Predictions of a model fitted to DFT for real and hypothetical materials (not first-principles results)

We ran ML-r²SCAN on La2LuMgSi2O9F in P1 (remark: without LO-TO splitting) and found that its top optical phonon is 970 cm⁻¹.
When Li2Mn2SiSn3O12 in P-1 is calculated with ML-r2SCANh (remark: without LO-TO splitting), the top optical phonon is 882 cm⁻¹.
We ran ML-r2SCAN+U on Ba2LaFe3O8 in P21 (remark: without LO-TO splitting) and found that its top optical phonon is 733 cm⁻¹.
We ran ML-r2SCAN+U on Mg2Ni3O8 in C2/m (remark: without LO-TO splitting) and found that its top optical phonon is 715 cm⁻¹.